According to ML-r²SCAN shifted to the HSE06 gap, BaAlCl5 (space group Pna21, #33) has a direct absorption at 589 nm of 0 per μm. At the ML-r²SCAN level, Ba5Pu7 (space group Pmm2) shows a magnetisation of 0.00 T. At the ML-r²SCAN with HSE06's shift level, melt-quenched amorphous Zn0.49Si0.32Al0.19O1.42 (remark: a learned potential made the glass; this method failed a lab check) shows a refractive index at 633 nm of 1.71. According to ML-r²SCAN, LaMg5Sn6 (space group C2/m, #12) has an interband ε2 (3 eV) of 16. According to ML-r²SCAN+rVV10, BaSm5Al3Si9ON20 (space group P1, #1) has a vibrational free energy (298 K) of 72 meV/atom. At the ML-r²SCAN level, SrLa2Gd3Ir2O12 (space group P-1, #2) shows an electron density of states mass of 8 m_e. At the ML-r²SCAN+rVV10 with HSE06 band edges level, LaVO4 (001) (P21/c) covered by Rb2SnCl6 (100) (Fm-3m) shows a conduction offset (film less substrate) of -0.8 eV. At the ML-HSE06 level, F at the Sr position in Sr4As2O (space group I4/mmm, #139) (remark: further charges may be stable) shows a transition level below conduction band (+1/0) of 1.6 eV.